| crystal | symmetry | theory | incompressibility [GPa] |
|---|---|---|---|
| magnesium zirconium oxide Mg3ZrO5 | Cmcm, #63 | ML-DFT (r2SCAN) | 156 |
| Fe4Si3O12 | P-1 | ML-DFT (r2SCAN) | 142 |
| BaSbF6 | C2/m, #12 | ML-DFT (r2SCAN) | 39 |
| mercury titanium sulfide HgTi4S8 | F-43m, #216 | ML-DFT (r2SCAN) | 61 |
| Pa-Ag-Au compound Pa2AgAu3 | Cmcm, #63 | ML-DFT (r2SCAN) | 125 |
| lithium manganese oxide LiMn6O12 | P1, #1 | ML-DFT (r2SCAN) | 107 |
| cadmium beryllium oxide Cd2BeO3 | Pa-3, #205 | ML-DFT (r2SCAN) | 145 |
| yttrium scandium tin selenide Y7ScSnSe2 | R3m, #160 | ML-DFT (r2SCAN) | 56 |
| lanthanum yttrium indium nitride La12Y3InN16 | Cm, #8 | ML-DFT (r2SCAN) | 122 |
| K16PdGe7Cl46 | I4/mmm, #139 | ML-r²SCAN+rVV10 | 18 |
| La8TaSi2Ge6 | Pm-3m, #221 | ML-DFT (r2SCAN) | 65 |
| barium titanium zirconium oxide Ba3TiZr2O9 | P6322, #182 | ML-DFT (r2SCAN) | 149 |
| Mg-Ti-Ga compound MgTiGa2 | P4/mmm, #123 | ML-DFT (r2SCAN) | 90 |
| V3Co6C8 | P21/c | ML-DFT (r2SCAN) | 283 |
| La-Co-Ga compound La6Co2Ga | Immm, #71 | ML-DFT (r2SCAN) | 38 |
| RbNa3Au8 | R3m | ML-DFT (r2SCAN) | 73 |
| Sr-Pd-Au compound SrPd2Au4 | I4/mmm, #139 | ML-r²SCAN+rVV10 | 126 |
| AlVCrGaB2Rh | P3m1 | ML-DFT (r2SCAN) | 175 |
| Fr2HgAsI6 | Fm-3m, #225 | ML-r²SCAN+rVV10 | 22 |
| Mg-Ti-Ir compound MgTi5Ir6 | Immm, #71 | ML-DFT (r2SCAN) | 228 |
| lanthanum nickel oxide La2Ni2O5 | C2/c, #15 | ML-r²SCAN+U+rVV10 | 138 |
| Ti4As2S11 | P1 | ML-DFT (r2SCAN) | 23 |
| Ti6MnBi | F4132 | ML-DFT (r2SCAN) | 99 |
| Y8SiSe4S3 | R-3m, #166 | ML-DFT (r2SCAN) | 83 |
| Th10Mg2SnAuC3 | P21/m | ML-DFT (r2SCAN) | 68 |
| gallium chromium oxide Ga3CrO6 | P21/m, #11 | ML-r²SCAN+U | 180 |
| magnesium palladium sulfide Mg3PdS4 | P63/mmc, #194 | ML-DFT (r2SCAN) | 81 |
| gallium chromium molybdenum oxide GaCrMoO6 | P42nm, #102 | ML-r²SCAN+U | 227 |
| C8H4O6U | F222, #22 | ML-r²SCAN+rVV10 | 24 |
| Al3SiC | Ibca, #73 | ML-DFT (r2SCAN) | 114 |
| Sr7Li2La2AlSe12 | I222, #23 | ML-r²SCAN+rVV10 | 46 |
| H3B4 | Immm, #71 | ML-DFT (r2SCAN) | 12 |